## Bi (space group C2/m), dilute Al solute
ML-r2SCAN+rVV10 results
dissolution energy from the elemental solute: 0.59 eV

## ZrNiBi (space group No. 216)
ML-DFT-r2SCAN results
shear modulus G: 43.5 GPa

## HfSi3O8 (space group No. 154), paired Hf-on-Si and Si-on-Hf antisites, charge: 0
ML-DFT-r2SCAN results
formation energy of a pair of neighbouring anti-site defects: 2.36 eV

## CdMgS (18.75% Cd)/ZnSTe (37.5% Te) grown on InP(110)
ML-HSE06+SOC results
remark: this method failed a lab check
barrier height for holes going from the first layer to the second layer: -1.67 eV

## Ca2InN (space group No. 194)
ML-DFT-r2SCAN results
heat of formation: -0.78 eV/atom

## SrMgGa (space group P-62m), (11-20) surface
ML-DFT-PBEsol results
E_surf: 0.73 J m⁻²

## scandium monosilicate (Sc2SiO5) (space group No. 15), (001) slab, from the bulk band edges
ML-DFT-r2SCAN results
ionization energy: 6.64 eV

## Mn4SnBi3 (space group No. 194)
ML-r2SCAN+rVV10 results
heat of formation: -0.03 eV/atom

## HfV6Rh (space group No. 129), (001) slab
ML-DFT-PBEsol results
E_surf: 2.41 J m⁻²

## sodium carbodiimide (Na2CN2) (space group No. 139), V_N defect
ML-DD-RSH-CAM results
remark: further charges may be stable
trap level E_t − E_v (+/0): 4.99 eV

## ScGa2 (space group P63/mmc)
ML-DFT-r2SCAN results
estimated bandgap: 0.00 eV

## Os2ZnSi (space group No. 63)
ML-DFT-r2SCAN results
shear modulus G: 113 GPa